Machine-learning estimates, not calculations

polar orthorhombic HfO2 (Pca21, No. 29), interstitial iron (Fe_i) diffusion, singly positive
functional: ML-predicted r2SCAN
migration barrier: 2.24 eV

InGaZnO4 (P2/m), W migration by the interstitial mechanism, ordered crystalline, charge +2
functional: ML-predicted r2SCAN
migration barrier: 1.22 eV

bixbyite In2O3 (Ia-3, No. 206), interstitial germanium (Ge_i) diffusion, doubly positive
functional: surrogate r2SCAN
migration barrier: 1.34 eV

zinc-blende ZnTe (F-43m, No. 216), interstitial boron (B_i) diffusion, triply positive
functional: estimated r2SCAN
migration barrier: 0.91 eV

rock-salt TiN (Fm-3m, No. 225), titanium-vacancy-assisted migration of titanium-site scandium
functional: surrogate r2SCAN
migration barrier: 4.03 eV

InP (F-43m), Ru migration by the interstitial mechanism, zinc-blende, charge +4
functional: ML-estimated r2SCAN
migration barrier: 1.88 eV

Al2O3 (C2/m), Ta migration by the interstitial mechanism, θ-phase, charge +2
functional: ML-predicted r2SCAN
migration barrier: 1.31 eV

zircon-type ZrSiO4 (I41/amd, No. 141), interstitial palladium (Pd_i) diffusion, doubly positive
functional: surrogate HSE06
migration barrier: 0.9 eV

zircon-type HfSiO4 (I41/amd, No. 141), interstitial iodine (I_i) diffusion, singly negative
functional: ML-estimated r2SCAN
migration barrier: 0.3 eV

SiC (P63mc), Co migration by the interstitial mechanism, 4H, charge +3
functional: ML-estimated r2SCAN
migration barrier: 3.14 eV

diamond-cubic C (Fd-3m, No. 227), carbon-vacancy-assisted migration of carbon-site tungsten, singly positive
functional: estimated r2SCAN
migration barrier: 8.24 eV

zinc-blende GaSb (F-43m, No. 216), interstitial phosphorus (P_i) diffusion, singly negative
functional: ML-predicted r2SCAN
migration barrier: 0.7 eV

α-quartz GeO2 (P3121, No. 152), interstitial manganese (Mn_i) diffusion, triply positive
functional: ML-estimated r2SCAN
migration barrier: 0.39 eV

fluorite-type CaF2 (Fm-3m, No. 225), interstitial gold (Au_i) diffusion, singly negative
functional: ML-predicted r2SCAN
migration barrier: 1.08 eV

rock-salt MgO (Fm-3m, No. 225), interstitial copper (Cu_i) diffusion, doubly positive
functional: surrogate r2SCAN
migration barrier: 0.66 eV

LaAlO3 (R-3c), Be migration by the interstitial mechanism, rhombohedral, charge +2
functional: surrogate r2SCAN
migration barrier: 1.39 eV

BAs (F-43m), Si migration by the interstitial mechanism, zinc-blende, charge 0
functional: ML-r2SCAN
migration barrier: 1.33 eV

bixbyite Y2O3 (Ia-3, No. 206), interstitial nickel (Ni_i) diffusion, singly positive
functional: ML-r2SCAN
migration barrier: 0.89 eV

Ta (Im-3m), H migration by the vacancy mechanism, bcc, on Ta's site, paired with a vacancy of Ta
functional: ML-estimated r2SCAN
migration barrier: 0.77 eV

wurtzite AlN (P63mc, No. 186), interstitial titanium (Ti_i) diffusion, net charge 0
functional: ML-HSE06
migration barrier: 2.15 eV

zinc-blende GaAs (F-43m, No. 216), interstitial copper (Cu_i) diffusion, doubly positive
functional: estimated HSE06
migration barrier: 0.45 eV

ZnSe (F-43m), Ta migration by the vacancy mechanism, zinc-blende, on Zn's site, paired with a vacancy of Zn, charge 0
functional: ML-estimated r2SCAN
migration barrier: 1.7 eV

zinc-blende BN (F-43m, No. 216), interstitial platinum (Pt_i) diffusion, net charge 0
functional: estimated r2SCAN
migration barrier: 1.48 eV

HfZrO4 (Pc), Cr migration by the interstitial mechanism, ordered ferroelectric, charge +3
functional: ML-predicted r2SCAN
migration barrier: 2.67 eV

orthorhombic Si2N2O (Cmc21, No. 36), interstitial gallium (Ga_i) diffusion, singly negative
functional: surrogate r2SCAN
migration barrier: 0.77 eV

wurtzite BeO (P63mc, No. 186), oxygen-vacancy-assisted migration of oxygen-site iodine, triply positive
functional: ML-estimated r2SCAN
migration barrier: 4.38 eV

rutile SnO2 (P42/mnm, No. 136), interstitial chromium (Cr_i) diffusion, doubly positive
functional: ML-estimated r2SCAN
migration barrier: 0.82 eV

β-Ga2O3 (C2/m, No. 12), interstitial bromine (Br_i) diffusion, triply positive
functional: ML-r2SCAN
migration barrier: 0.64 eV

Co (P63/mmc), Hf migration by the vacancy mechanism, hcp, on Co's site, paired with a vacancy of Co
functional: ML-estimated r2SCAN
migration barrier: 1.01 eV

ZnO (P63mc), Pt migration by the interstitial mechanism, wurtzite, charge +2
functional: ML-HSE06
migration barrier: 1.3 eV

zinc-blende GaP (F-43m, No. 216), interstitial molybdenum (Mo_i) diffusion, doubly positive
functional: estimated r2SCAN
migration barrier: 1.31 eV

α-quartz SiO2 (P3221, No. 154), interstitial chromium (Cr_i) diffusion, singly positive
functional: estimated HSE06
migration barrier: 0.4 eV